A fitted model's guesses for possibly hypothetical materials (not first-principles results).

## C13F14Cl5 (space group P21)
ML-r2SCAN + SOC results
valence-band spin splitting: 0.01 meV

## La₃AsSe₅IBr (space group Cc)
ML-r2SCAN + SOC results
valence-band spin splitting: 9.03 meV